These calculated values have been blurred a little, so none is exact

approximate HSE06 gives an empty N lattice site with the S_N substitutional defect as its nearest neighbour in wurtzite AlN (space group P63mc) a -1/-2 transition level relative to the CBM (downward) of 0.51 eV.